Neural-network predictions for materials that may not exist (not first-principles results).

Compound  Symmetry  System  Method  Remark  Result
Cs2Li2SiO4  P-1  (001) surface, from the bulk band edges  ML-HSE06  -  valence band maximum below the vacuum level 3.6 eV
amorphous Hf66Ge23Nb11 oxide  -  -  ML-r2SCAN+rVV10  a learned potential made the glass  ρ 7.6 g/cc
KRb₂Zn₃As₃Se₉  I4/mmm  -  ML-r2SCAN+rVV10, without spin-orbit coupling, over all directions  -  average electron effective mass 0.4 mₑ
MgRu₂OsGeSi₃  P1̄  -  ML-r²SCAN  -  bulk elastic modulus 189 GPa
Pm-3m TiRe(100) on Pm-3m HoMg(111)  -  -  ML-r2SCAN+rVV10  this method failed a lab check  work of interfacial separation 4.3 J m⁻²
non-crystalline Te₀.₄₅Sn₀.₃₅In₀.₂  -  -  ML-r2SCAN+rVV10  a learned potential made the glass  E 29 GPa
CsPaS₃  Pm3̄m  interstitial Pa  ML-r2SCAN with HSE06 band edges  further charges may be stable  (+1/0) CTL above the VBM 1.9 eV
Y2SbAs3  I4/mmm  -  ML-r²SCAN  -  heat of formation -1.1 eV/atom